Surrogate-model predictions for real and hypothetical materials (not simulated directly).

rhombohedral Mg$_{4}$Te$_{3}$S(11$\bar{2}$3) surface in R3m by ML-r2SCAN → surface energy 0.5 J/m2
ErHfN2 in P63/mmc, (11-20) surface by ML-r2SCAN → surface energy 1.9 J/m2
GaSbSeS2 in Cmc21, (130) surface by ML-r2SCAN → surface energy 0.2 J/m2
cubic Ti$_{3}$Mg$_{3}$O(331) surface in Fd$\bar{3}$m by ML-r2SCAN+rVV10 → surface energy 1.5 J/m2